Estimates, from a fitted model

# ML-estimated forbidden gap [electronvolts]; ML-estimated Young's modulus [GPa]; ML-estimated polycrystalline shear modulus [gigapascals]; ML-estimated highest phonon frequency [cm^-1]
AgAsO2 = 2.9 43.8 17.1 744
Na2Hg3Si2S7.96Se0.04 = 2.9 36.3 13.7 570
Ba0.94Mg0.06Cd2As2 = 0.59 71 28.9 191
Bi6Tc2Zn3Ti3O25 = 2.6 105 40.1 904
GaCuSnSe4 = 1.3 56 22.4 248
SrGeN2 [P4/nmm, #129] = 3.2 133 52 830
KCd(CoO2)3 = 1.4 105 39.9 704
Li6LaY3O9 = 5.8 144 58 674
K2SnH4Cl2 = 4.3 19.8 8.0 1635
As9Ca3Cd6GaSr3 = 1.0 73 29.8 226
Zn0.9034Ba0.0786Cr2.006Al0.004O4 = 3.0 202 78 682
Ag3Na0.2K0.8O0.396 [Pm-3m, #221] = 1.5 49.5 18.2 290
K13Ge2HS2O17 = 4.9 40.8 16.1 1324
Al0.08In0.92Sb [F-43m] = 0.35 56 22.6 274
HgCs2Ge3Se8 = 2.2 25.7 10.0 318
MoTl2TaErO8 = 2.8 76 29.5 934
IS1.95Se0.01 = 2.0 15.9 6.3 480
Ge0.9Sn0.1I3 = 2.4 14.5 5.6 247
MgEu2Sb2 = 0.64 65 26.8 212
SnRb2Te3 = 1.3 17.2 6.7 199
K2CdSe2S6 = 2.3 26.5 10.3 427
BiNaRb2Br6 = 2.5 20.6 8.1 182
Sr1.88Ca0.12NiWO6 = 3.2 174 69 858
SnSe2I5Br = 1.5 15.9 6.1 242